Surrogate-model predictions

Formula  Space group  System  Theory  Remark  Result
rutile GeO2  -  Si_O-Fe_i complex  estimated HSE06  shallow levels aren't counted  +2/+1 level, VBM-referenced 2.06 eV
4H-SiC  -  interstitial N beside Al replacing a Si atom  ML-predicted HSE06  -  stabilization energy of the pair in Al_Si(-1) + N_i(+1) → Al_Si–N_i(0) 1.03 eV
LaAlO3  R-3c  Ge on interstitial sites in the +4 charge state, rhombohedral  ML-estimated HSE06  -  energy barrier for diffusion (excluding formation) 1.78 eV
monoclinic HfO2  P21/c  Be_Hf-Si_Hf complex  estimated HSE06  -  binding energy of the pair in charge state +2 1.02 eV
wurtzite AlN  -  interstitial Mn carrying total charge 0  ML-estimated r2SCAN  -  diffusion barrier 1.23 eV
zinc-blende AlAs  F-43m  single Mo atom replacing Al adjacent to S occupying one As site  ML-predicted HSE06  -  binding energy (positive if they attract) (Fermi level at the conduction band's bottom) 0.99 eV
zinc-blende ZnTe  -  diffusing Pd interstitials [0]  estimated HSE06  -  energy barrier for diffusion (excluding formation) 0.43 eV
zinc-blende InP  -  one Ga atom in place of a host P atom with S at a site normally held by P as its nearest neighbour  surrogate HSE06  shallow levels aren't counted  +2/+1 ionization level above the VBM 0.26 eV
wurtzite ZnO  -  one Hf atom in place of a host Zn atom as a nearest neighbour of Fe at an interstitial site  estimated HSE06  -  neutral-state association energy 0.04 eV
wurtzite GaN  -  Hf_Ga-Co_i complex  ML-predicted HSE06  -  energy gain upon Hf_Ga(+1) + Co_i(+1) + 2 e⁻ → Hf_Ga–Co_i(0) -0.15 eV
bixbyite In2O3  -  complex of substitutional Ca on the In sublattice and a N atom at an interstitial site  surrogate HSE06  -  pair binding energy at total charge 0 0.94 eV
ZrO2  P21/c  interstitial Cr diffusion, monoclinic, charge 0  ML-estimated r2SCAN  -  hopping barrier for long-range diffusion 2.42 eV
β-Si3N4  -  H_i interstitial beside substitutional Mn on the Si sublattice  ML-estimated HSE06  -  binding energy (positive if they attract) (Mn_Si(-2) + H_i(-1) → Mn_Si–H_i(-3)) -0.68 eV
zinc-blende GaP  F-43m  As on P's site next to a vacancy of P  surrogate HSE06  -  energy lowering upon pairing, As_P(0) + v_P(-3) → As_P–v_P(-3) 0.33 eV
Si  Fd-3m  vacancy-mediated H diffusion, diamond-cubic, on Si's site, paired with a vacancy of Si, charge -1  ML-r2SCAN  -  hopping barrier for long-range diffusion 1.8 eV
BAs  F-43m  vanadium migration by the interstitial mechanism, zinc-blende, charge +1  ML-r²SCAN  -  migration barrier 2.35 eV
zinc-blende ZnSe  -  Se vacancy and a single B atom replacing Zn side by side  ML-HSE06  shallow levels aren't counted  +3/+1 level below the conduction band minimum 1.4 eV
2H-WS2  P63/mmc  Cl at a S site next to substitutional Hf on the W sublattice  ML-HSE06  -  binding energy (attraction positive) for Cl_S(+1) + Hf_W(-2) → Cl_S–Hf_W(-1) 1.49 eV
SiO2  P3221  S migration by the interstitial mechanism, α-quartz, charge +2  ML-predicted HSE06  -  kinetic barrier to long-range diffusion 0.99 eV
α-Al2O3  R-3c  complex of Be at an Al site and a Zn atom occupying an Al site  surrogate HSE06  -  binding energy (positive if they attract) (between neutral defects) 0.56 eV
hafnon (HfSiO4)  -  nearest-neighbor pair of a missing O atom and Be in place of one Si atom  ML-predicted HSE06  -  complex binding energy with E_F at the valence band's top 1.35 eV
bulk 2H-MoS2  -  Li_Mo-O_S pair  surrogate HSE06  -  binding energy of the pair in charge state -3 0.5 eV
α-Ge  -  Bi_Ge substitutional defect and an extra Mn atom between lattice sites on neighbouring sites  ML-predicted HSE06  shallow levels aren't counted  ε(+2/+1) − E_V 0.35 eV
tetragonal SnO  -  complex formed by a C-for-Sn substitution and vanadium in an interstitial position  ML-predicted HSE06  -  binding energy (positive if they attract) (C_Sn(0) + vanadium_i(+2) → C_Sn–vanadium_i(+2)) 1.47 eV